Values estimated by a neural network for materials that may not exist (not calculations).

ML-r²SCAN+rVV10 gives Cs2K4Mn3Pd3F18 (P1) a hole effective mass of 4.9 m_0. ML-r2SCAN predicts that the (01-12) surface of Zn2NiAl3 (R-3m) has a workfunction of 4.29 eV. ML-HSE06 gives the (010) surface of HfSiO₄ (hafnium orthosilicate) (P2/c) (from the bulk band edges) an ionization energy of 9.09 eV. ML-r²SCAN+rVV10 gives amorphous yttrium silicon calcium oxide (Si/(Y+Si+Ca) = 0.32, Ca/(Y+Si+Ca) = 0.21) (remark: a learned potential made the glass) a material density of 3.98 g/cm^3. ML-r2SCAN predicts that Ti₂Ga₅Fe₁₂Si₅ (P6̄) has a predicted bandgap of 0.00 eV. ML-r2SCAN gives the (112̄3) surface of Y₂Fe₃Zn (R3̄m) a workfunction of 3.36 eV. ML-r²SCAN+rVV10 with HSE06 band edges predicts that Pnma Ni3B(011) on I-43d Bi4Ge3O12(110) (remark: this method failed a lab check) has an n-type SBH of 2.05 eV. ML-r²SCAN+rVV10 gives K4SeSBr8Cl4 (P-1) a hole effective mass of 2.66 m_0. ML-r²SCAN+rVV10 with HSE06 band edges predicts that single-layer ZrNCl contacted by TiC(100) (remark: this method failed a lab check) has an n-type SBH of 0.20 eV. ML-HSE06 + SOC gives the interface of Hg₀.₆₈₇₅Zn₀.₃₁₂₅Se₀.₁₂₅Te₀.₈₇₅ with CdSe₁₋ₓTeₓ (x = 0.625), coherently strained to (110)-oriented CdTe (remark: this method failed a lab check) a conduction band offset of CdSe₀.₃₇₅Te₀.₆₂₅ with respect to Hg₀.₆₈₇₅Zn₀.₃₁₂₅Se₀.₁₂₅Te₀.₈₇₅ of 0.54 eV. ML-r2SCAN predicts that amorphous Ge37Te41Se22 (remark: a learned potential made the glass) has a total dielectric constant (electronic + ionic) of 19.7. ML-HSE06 predicts that V₄SrSi₁₄ (R3̄) has a predicted bandgap of 0.00 eV. ML-HSE06 gives the (0001) surface of Ca₃GaN₃ (R3m) (from the bulk band edges) an ionization energy of 2.95 eV. ML-r²SCAN+rVV10 gives C₁₄H₂₆AuF₆N₁₀Ni₂O₄S (P1̄) a hole effective mass of 16.0 m_0. ML-r²SCAN+rVV10 gives amorphous calcium silicon tantalum oxide (Si/(Ca+Si+Ta) = 0.31, Ta/(Ca+Si+Ta) = 0.13) (remark: a learned potential made the glass) a modulus of elasticity in tension of 75 GPa. ML-r²SCAN+rVV10 predicts that amorphous germanium silicon lithium oxide (Si/(Ge+Si+Li) = 0.39, Li/(Ge+Si+Li) = 0.1) (remark: a learned potential made the glass) has a modulus of elasticity in tension of 56 GPa. ML-r²SCAN+U predicts that Ti₂NbO₅ (P1) has a predicted bandgap of 0.49 eV. ML-r2SCAN predicts that Ho₃AgHfS₇ (P6₃) has a me* of 1.06 m_0. ML-r2SCAN predicts that FeSr on amorphous Al2O3 with 2 O/nm² between them (remark: a learned potential made the glass; this method failed a lab check) has an effective metal work function of 3.22 eV. ML-HSE06 predicts that the (101̄) surface of Er₂Si₂O₇ (erbium pyrosilicate) (C2/m) (from the bulk band edges) (remark: 4f levels left out) has an ionization energy of 8.32 eV. ML-r²SCAN+rVV10 predicts that a neutral S monovacancy (VS) in Tl₂BaSnS₄ (I4̄2m) (S-rich chemical potentials) has a formation energy of 1.79 eV. ML-r²SCAN+U predicts that Ti₂C₂O₇ (Fd3̄m) (at T = 300 K) has a lattice contribution to thermal conductivity in the isotopically pure limit of 2.17 W m-1 K-1. ML-HSE06 gives a-Te-Ge-Sb-Ga (22 at.% Ge, 16 at.% Sb and 7 at.% Ga, balance Te) (remark: a learned potential made the glass) a predicted band gap Eg excluding band-tail states of 1.29 eV. ML-r2SCAN predicts that amorphous hafnium tantalum scandium oxide (Ta/(Hf+Ta+Sc) = 0.14, Sc/(Hf+Ta+Sc) = 0.14) (remark: a learned potential made the glass) has a total dielectric constant (electronic + ionic) of 19.6. ML-r2SCAN gives Ba and Th on each other's sites in Ba2ThPoO6 (R-3) (charge: 0) a formation energy of a close antisite pair of 1.93 eV. ML-r²SCAN+rVV10 gives Re(0001) on Mg-terminated cubic perovskite-type KMgF₃(001) (remark: this method failed a lab check) a reversible work per unit area to separate the interface into two free surfaces of 0.55 J/m². ML-r²SCAN+rVV10 gives two-layer MnI₂ (remark: this method failed a lab check) an energy per unit area required to separate the layers of 0.198 J/m². ML-r2SCAN gives Ac₂Cu₃ (Cmcm) a Drude plasma energy ħΩ_p of 3.68 eV. ML-HSE06 + SOC gives GaAs0.8125P0.1875/In0.125Al0.875P on Ge(001) (remark: this method failed a lab check) a conduction band offset of In₀.₁₂₅Al₀.₈₇₅P with respect to GaAs₀.₈₁₂₅P₀.₁₈₇₅ of -0.31 eV. ML-r²SCAN+rVV10 with HSE06 band edges gives Fm3̄m KCl(100) on I4₁/amd Mg₂NF(001), fit 2 a valence band offset of KCl with respect to Mg₂NF of -3.16 eV. ML-r²SCAN+rVV10 with HSE06 band edges gives Im-3m Ir3Ge7(110) on I4mm Pb2ZrTiO6(110) [perovskite (100)] (remark: this method failed a lab check) an n-type SBH of 1.04 eV. ML-r2SCAN gives the (101) surface of Mn2W2O9 (Pmmn) a surface formation energy of 0.52 J/m².